Q: What does ML-r2SCAN+rVV10 with HSE06 band edges give for the TaN(100) (Fm-3m)/ZnGa₂Te₄(100) (I-4) interface (remark: this method failed a lab check)?
A: The electron Schottky barrier is 1.1 eV.

Q: What does ML-r2SCAN+rVV10 with HSE06 band edges give for the Mo₂N(001) (I4₁/amd)/LaAlO₃(100) (Pm-3m) interface, coincidence cell 2 (remark: this method failed a lab check)?
A: The electron Schottky barrier is 0.9 eV.